Q: What does an ML model of a dielectric-dependent hybrid with spin–orbit coupling give for the interface of β-Ga₂O₃ with β-(AlₓGa₁₋ₓ)₂O₃ (x = 0.75), strained to β-Ga₂O₃ (001) (remark: this method failed a lab check)?
A: The electron barrier from the first layer into the second is 1.3 eV.

Task: estimate the ML-r2SCAN+U result for paired O-on-Ti and Ti-on-O antisites in Cu₂Ti₃O₇ (No. 2) (charge: 0).
Answer: energy to exchange two nearby atoms 6.1 eV

Task: estimate the ML-r2SCAN with HSE06 band edges result for BaSi₆ on top of Si(001), with segregated Ca (remark: this method failed a lab check).
Answer: electron barrier 0.4 eV

Q: What does ML-r2SCAN meta-GGA give for the (001) surface plane of Ni₃Sb₂Te (No. 139)?
A: The work function is 4.6 eV.

Task: estimate the ML-r2SCAN+rVV10 result for the polar orthorhombic hafnia-type HfO₂(100)–Ga(010) interface (remark: this method failed a lab check).
Answer: work of separation 0.9 J/m²

Q: What does ML-r2SCAN meta-GGA give for the (131) surface plane of Mg₆Ga₅Ge (No. 65)?
A: The surface energy is 0.7 J/m2.

Task: estimate the ML-r2SCAN+rVV10 with HSE06 band edges result for rhombohedral Bi₂Te₃(0001)/rhombohedral MoS₂(0001).
Answer: valence offset (film less substrate) 0.2 eV

Task: estimate the ML-r2SCAN meta-GGA result for the (011̄2) surface plane of magnesium metastannate (MgSnO₃) (No. 161) (from the bulk band edges).
Answer: ionization energy 7.2 eV

Task: estimate the ML-r2SCAN with hybrid band edges result for Ge with an amorphous In₀.₇Lu₀.₃O₀.₉₁N₀.₃₉ overlayer (remark: a learned potential made the glass; this method failed a lab check).
Answer: electron barrier -0.2 eV

Task: estimate the ML-r2SCAN+U result for a neutral Ti vacancy in CrTi17O36 (Cm) (Ti-rich).
Answer: defect formation energy 11.1 eV

Q: What does ML-r2SCAN with HSE06's shift give for germanium-antimony-selenium glass (54 at.% Ge, 6 at.% Sb and 40 at.% Se) (remark: a learned potential made the glass; this method failed a lab check)?
A: The estimated Tauc gap is 0.6 eV.

Task: estimate the ML-DD-RSH-CAM result for substitutional neodymium on the silver site in WAg<sub>2</sub>S<sub>4</sub> (#121) (remark: further charges may be stable; 4f levels left out).
Answer: transition level above valence band (+1/0) 1.7 eV

Q: What does ML-HSE06 with spin–orbit coupling give for GaAs0.25Sb0.75/InP on InP(001) (remark: this method failed a lab check)?
A: The hole barrier from the first layer into the second is 1.1 eV.

Q: What does ML-r2SCAN meta-GGA give for a dilute solid solution of tantalum in aluminum (Al) (No. 141)?
A: The heat of solution from its element is -0.6 eV.

Task: estimate the ML-r2SCAN meta-GGA result for Sm on top of CdSe(0001).
Answer: interface energy -3.0 J/m²

Q: What does ML-r2SCAN meta-GGA give for ScFeAl (No. 62) (remark: without LO-TO splitting)?
A: The top optical phonon is 337 cm-1.

Task: estimate the ML-r2SCAN+rVV10 result for Na₂USn₂O₆ (No. 12).
Answer: estimated band gap 1.4 eV

Q: What does ML-r2SCAN meta-GGA give for the (041) surface plane of Sc₅Cu₂Ga (No. 55)?
A: The work function is 3.6 eV.

Q: What does ML-r2SCAN meta-GGA give for CrB₂As₂W₇ (No. 166)?
A: The bulk modulus is 256 GPa.

Task: estimate the ML-r2SCAN meta-GGA result for a neutral nitrogen vacancy (V_N) in Y₅Ge₃N₈ (No. 166) (under nitrogen-rich conditions).
Answer: defect formation energy 1.3 eV

Q: What does ML-r2SCAN, quasi-harmonic to first order give for BaCuGe (No. 12)?
A: The mean linear thermal expansion at 300 K by r2SCAN is 17 10⁻⁶/K.

Task: estimate the ML-r2SCAN meta-GGA result for amorphous Sb18S23Se23Te36 (remark: a learned potential made the glass).
Answer: static dielectric constant 26

Task: estimate the ML-r2SCAN+rVV10 result for CH₄O₇P₂Pu (No. 2).
Answer: mean electron mass 29 m_e

Task: estimate the ML-r2SCAN with HSE06 band edges result for ScRu on GaN(10-10) (remark: this method failed a lab check).
Answer: electron barrier 0.8 eV